# Surrogate-model predictions for possibly hypothetical materials

[ML-r2SCAN+rVV10 with HSE06 band edges] F-43m TaRuSb(110) on I-42d CuGaS2(110): VBO (TaRuSb relative to CuGaS₂) = 0.50 eV
[ML-r2SCAN+rVV10 with HSE06 band edges] In (101) [I4/mmm] on top of ZnGa₂O₄ (110) [Fd3̄m] (remark: this method failed a lab check): n-type Schottky barrier = 0.68 eV
[ML-r2SCAN+rVV10] Cs₂Ag₄Sb₃As in P4̄m2, tetragonal: plasma energy ħω_p = 3.67 eV
[ML-RPBE] HoPt₃ (0001) in P6₃/mmc, hexagonal: Ead of O using RPBE = 0.65 eV
[ML-r2SCAN with HSE06 band edges] BiSc₃O₆ in P2₁/c, monoclinic, interstitial H atom, under the most favorable growth conditions for the defect (remark: further charges may be stable): formation energy (EF = Eg/2) = 0.91 eV
[ML-r2SCAN] BaSr₉Ag₃ in C2/m, monoclinic: G-modulus = 7.1 GPa
[ML-r2SCAN] LiC₃O₃ in Pm, monoclinic: effective mass of electrons = 3.1 m_e
[ML-r2SCAN+rVV10] amorphous Si₁₇.₈Zr₆.₂Sc₅.₁Ti₅.₁O₆₅.₈ (remark: a learned potential made the glass): gravimetric density = 3.23 g/cm^3